# Learned estimates of DFT results for materials that may not exist

Formula	Symmetry	Functional	Strongest infrared line's intensity [km/mol]
CaMgTi₈Si₃O₂₄	P-4, No. 81	ML-r2SCAN meta-GGA	8052
Cs₂BeF₄	Pnma, No. 62	ML-r2SCAN meta-GGA	521
Sr₃BN₃	P4/mmm, No. 123	ML-r2SCAN meta-GGA	2406
RbCdBr3	C2/m	ML-r²SCAN+rVV10 and r²SCAN	82